Surrogate-model predictions

Q: What does estimated DFT-HSE06 give for a defect pair of O-site F and Al-site B in theta-aluminum oxide (C2/m, monoclinic)?
A: The binding energy (positive if they attract) (Fermi level at the conduction band's bottom) is 0.94 eV.

Q: What does estimated DFT-HSE06 give for a vacancy of S next to interstitial Li in 2H-MoS2 (P63/mmc)?
A: The binding energy (positive if they attract) (v_S(0) + Li_i(+1) → v_S–Li_i(+1)) is 0.27 eV.

Task: estimate the ML-estimated DFT-HSE06 result for a defect pair of the Al self-interstitial and Al-site Sc in w-aluminum nitride.
Answer: binding energy (positive if they attract) (between neutral defects) 0.86 eV

Q: What does ML-DFT-HSE06 give for a defect pair of Cr at an interstitial site and O-site F in rutile titania?
A: The binding energy (positive if they attract) (F_O(0) + Cr_i(0) → F_O–Cr_i(0)) is 0.15 eV.

Q: What does ML-estimated DFT-HSE06 give for a defect pair of a substitutional Sn atom and a substitutional Mg atom in diamond-cubic germanium (Fd-3m, cubic)?
A: The binding energy (positive if they attract) (Mg_Ge(-2) + Sn_Ge(0) → Mg_Ge–Sn_Ge(-2)) is -0.1 eV.

Q: What does estimated DFT-HSE06 give for a defect pair of Mg-site In and Mg-site B in magnesia (MgO) (Fm-3m, cubic)?
A: The binding energy (positive if they attract) (between neutral defects) is 1.43 eV.

Task: estimate the ML-predicted DFT-HSE06 result for a defect pair of the N self-interstitial and Mn at an interstitial site in wurtzite gallium(III) nitride (P6₃mc, hexagonal).
Answer: binding energy (positive if they attract) (Fermi level at the valence band's top) -0.85 eV

Task: estimate the ML-predicted DFT-HSE06 result for a defect pair of Hf-site Lu and O-site As in monoclinic hafnia (P2₁/c, monoclinic).
Answer: binding energy (positive if they attract) (As_O(+2) + Lu_Hf(-1) → As_O–Lu_Hf(+1)) 0.79 eV

Q: What does estimated DFT-HSE06 give for a defect pair of Mn at an interstitial site and a substitutional Se atom in diamond (carbon)?
A: The binding energy (positive if they attract) (Se_C(0) + Mn_i(-1) → Se_C–Mn_i(-1)) is 2.19 eV.

Q: What does estimated DFT-HSE06 give for a defect pair of an As vacancy defect and B-site Mg in cubic boron arsenide (F-43m, cubic)?
A: The binding energy (positive if they attract) (Fermi level at the valence band's top) is 2.26 eV.

Q: What does ML-predicted DFT-HSE06 give for a defect pair of the Zn self-interstitial and Zn-site Nb in wurtzite zinc(II) oxide (P6₃mc, hexagonal)?
A: The binding energy (positive if they attract) (Nb_Zn(+1) + Zn_i(+2) + e⁻ → Nb_Zn–Zn_i(+2)) is -0.12 eV.

Task: estimate the estimated DFT-HSE06 result for a defect pair of N at an interstitial site and Zr-site Al in HZO (HfZrO₄) (Pc, monoclinic) (ordered alloy structure).
Answer: binding energy (positive if they attract) (Al_Zr(-1) + N_i(+2) → Al_Zr–N_i(+1)) 1.59 eV